Estimates for ideal, clean interfaces

P63mc MoN(10-10) on Pm-3m PbTiO3(100) | ML-r2SCAN+rVV10 (remark: this method failed a lab check: work of separation) | work of separation (WoS): 2.32 J m⁻²
Cr (111) with a TaSb2 (10-1) overlayer | ML-r2SCAN+rVV10 | work of separation (WoS): 2.83 J m⁻²
Ba5Nb4O15 (0001) with a Be (0001) overlayer | ML-r2SCAN+rVV10 (remark: this method failed a lab check: work of separation) | work of separation (WoS): 0.51 J m⁻²
Zr (10-10) with a Zr2Se (010) overlayer | ML-r2SCAN+rVV10 | work of separation (WoS): 3.01 J m⁻²
Pd2B (010) with a LiPd (10-11) overlayer | ML-r2SCAN+rVV10 | work of separation (WoS): 2.66 J m⁻²
I-42m Cu2CdSnS4(001) on Cm InGa3N4(010) [wurtzite (11-20)] | ML-r2SCAN+rVV10 | work of separation (WoS): 1.13 J m⁻²
Pnma ScAlO3(110) on R-3 MgTiO3(0001) | ML-r2SCAN+rVV10 | work of separation (WoS): 2.08 J m⁻²
BeO (10-10) with a K2O (111) overlayer | ML-r2SCAN+rVV10 | work of separation (WoS): 0.4 J m⁻²
Hf3Te2 (001) with a V3Sb (100) overlayer | ML-r2SCAN+rVV10 | work of separation (WoS): 1.21 J m⁻²
Hf5Te4 (110) with a HfRu (110) overlayer | ML-r2SCAN+rVV10 | work of separation (WoS): 2.05 J m⁻²
P-6m2 ZrTe(10-10) on Fm-3m CoSi2(110) | ML-r2SCAN+rVV10 | work of separation (WoS): 1.07 J m⁻²
YAlO3 (110) with an YCrO3 (110) overlayer | ML-r2SCAN+rVV10 | work of separation (WoS): 4.52 J m⁻²
Cu (001)–TiSi2 (010) (C49 structure) interface | ML-r2SCAN+rVV10 (remark: this method has passed no lab check, and failed one on pairs that react) | interfacial cleavage energy: 3.14 J m⁻²
ZrTe2 (0001) with a NbP (001) overlayer | ML-r2SCAN+rVV10 | work of separation (WoS): 1.88 J m⁻²
AlTi4N3 (0001) with a TaSi2 (10-10) overlayer | ML-r2SCAN+rVV10 | work of separation (WoS): 4.31 J m⁻²
Sr2Sn (100) with a Na4OI2 (001) overlayer | ML-r2SCAN+rVV10 | work of separation (WoS): 0.26 J m⁻²